Estimated by a model fitted to DFT

- ZrO2, interstitial Co in charge state +1, monoclinic: ML-estimated r2SCAN energy barrier for diffusion (excluding formation) 2.85 eV
- 3C-SiC, diffusion of interstitial vanadium, neutral: surrogate HSE migration barrier 2.03 eV
- GeO2, interstitial C atoms, q = -2, α-quartz: ML-estimated r2SCAN rate-limiting migration barrier 1.89 eV